Machine-learning estimates (not simulated directly):

We ran ML-r2SCAN on the amorphous SiO2/HfO2 interface modified by a layer of molybdenum oxide (remark: a learned potential made the glass; this method failed a lab check; the HfO2 is largely crystalline) and found that its threshold shift is -0.25 V.
When amorphous SiO2/HfO2 with an oxide layer of 75% Th and 25% Rb is calculated with ML-r2SCAN (remark: a learned potential made the glass; this method failed a lab check; the HfO2 is largely crystalline), the threshold shift is -0.84 V.
We ran ML-r2SCAN on amorphous SiO2/HfO2 with an oxide layer of 75% B and 25% Nd (remark: a learned potential made the glass; this method failed a lab check; the HfO2 is largely crystalline) and found that its threshold shift is -0.31 V.
We ran ML-r2SCAN on amorphous SiO2/HfO2 with an oxide layer of 75% Mg and 25% Gd (remark: a learned potential made the glass; this method failed a lab check; the HfO2 is largely crystalline) and found that its threshold shift is -0.38 V.